{"compound": "monoclinic Sn₇RuO₁₆", "space_group": "C2, no. 5", "method": "ML-r²SCAN", "modulus of rigidity (G) [GPa]": 96}
{"compound": "orthorhombic NaLi₂ScO₃", "space_group": "Pmmn, no. 59", "method": "ML-r²SCAN", "modulus of rigidity (G) [GPa]": 62}